Estimates, from a fitted model

For each compound: ML-estimated atomic volume [Å³ per atom]; ML-estimated characteristic Debye temperature [K]
CuYSe2 23.3, 235
rhombohedral Mg2ScSiO6 (R3) 10.23, 756
Y0.4Eu0.6Pt3S4 18.91, 227
Hg3ZrRb3As3S11 26.7, 172
ClH5ZnGe3B2S 15.61, 240
Dy6C3Cl5 21.4, 248
Zn0.6Mg0.4WO4 11.09, 397
orthorhombic Ga2Yb5N6 (Pbam) 13.58, 371